Surrogate-model predictions

Pm-3m ThRh<sub>3</sub> (100)/Pnma CaSc<sub>2</sub>O<sub>4</sub> (100)
functional: ML-predicted r2SCAN+rVV10
remark: this method failed a lab check: work of separation
work of separation: 1.24 J/m^2